All results below come from a machine-learned surrogate that estimates what the named method would give; none is a calculation or measurement. Some random noise has been added.

For reference, the estimated r²SCAN interfacial segregation energy (energy at the preferred interface site, taking the semiconductor interior as zero) for an extra hydrogen atom between lattice sites at the Gd3Si5/Si(110) interface (remark: an idealized interface) is about -1.2 eV.
The predicted segregation energy (final minus initial energy as the dopant leaves the semiconductor interior for the best interface site) for an interface between a-Zr0.9Y0.1O1.95 and Si(001) containing an extra silver atom between lattice sites (remark: an idealized interface; a learned potential made the glass), using estimated r²SCAN, is about -1.1 eV.
The entry for gallium on a host lattice site at the buried interface of V3Ir (relaxed from COD 1523683)-covered Ge(001) (remark: an idealized interface) records the estimated r²SCAN bulk-to-interface transfer energy (dopant energy at the best interface site minus that in the semiconductor) as about -0.9 eV.
Method: estimated r²SCAN; property: segregation energy (energy change on moving the dopant from inside the semiconductor to its most stable interface site); structure: the Mg_Ge substitutional defect at the junction of Ti and Ge(110) (remark: an idealized interface); value: -2.0 eV.
For substitutional tellurium where NiGe meets Si(001) (remark: an idealized interface), the segregation energy (minimum dopant energy over interface sites minus its energy within the semiconductor) at the estimated r²SCAN level of theory is -2.56 eV.
Estimated r²SCAN interfacial segregation energy (energy at the preferred interface site, taking the semiconductor interior as zero) for a substitutional selenium atom at the interface of Si(111) with an overlayer of WGe2 (remark: an idealized interface): about -2.23 eV.
Estimated r²SCAN puts the dopant segregation energy (best interface site relative to the semiconductor interior, negative if the interface is preferred) for zirconium at an interstitial site at the plane of contact between a-Y2O3 and Si(001) (remark: an idealized interface; a learned potential made the glass) at -1.96 eV.
Entry for arsenic occupying one Si site placed at the ScRh3-on-Si(001) interface (remark: an idealized interface): estimated r²SCAN bulk-to-interface segregation energy = -0.77 eV.
With estimated r²SCAN, the interfacial segregation energy (energy at the preferred interface site, taking the semiconductor interior as zero) for the Tm/SiGe(110) interface with tin substituting for Si (remark: an idealized interface) is -0.09 eV.
According to estimated r²SCAN, the segregation energy (negative when the best interface site is more stable than a site inside the semiconductor) for a-Tm0.9Zn0.1O1.45 on Ge(001) with the tin-on-Ge substitution at the interface (remark: an idealized interface; a learned potential made the glass) equals 0.01 eV.
For boron at an interstitial site at the Si(111) face beneath a layer of Ir (fcc) (remark: an idealized interface), the estimated r²SCAN interfacial dopant segregation energy is -3.46 eV.
Within estimated r²SCAN, the interfacial segregation energy (energy at the preferred interface site, taking the semiconductor interior as zero) for a substitutional arsenic atom at the junction of Li and Si(111) (remark: an idealized interface) comes to -0.80 eV.
Applied to oxygen at an interstitial site at the interface between a-Zr0.9Y0.1O1.95 and Si(001) (remark: an idealized interface; a learned potential made the glass), estimated r²SCAN gives the segregation energy (minimum dopant energy over interface sites minus its energy within the semiconductor) as about -1.5 eV.
Result for carbon substituting for Si located at the Si(110)/Cu boundary (remark: an idealized interface), estimated r²SCAN level, segregation energy (energy change on moving the dopant from inside the semiconductor to its most stable interface site): -0.41 eV.
The energy of segregation (dopant at the optimal interface site minus dopant in the semiconductor) for interstitial fluorine at the buried interface of a-Sc0.6La0.4O1.5-covered Si(001) (remark: an idealized interface; a learned potential made the glass), according to estimated r²SCAN, is -2.14 eV.
The predicted minimum segregation energy (interface minus semiconductor interior, at the most favourable site) for cobalt at an interstitial site in the interfacial region of Ir/Si(001) (remark: an idealized interface), using estimated r²SCAN, is -2.0 eV.
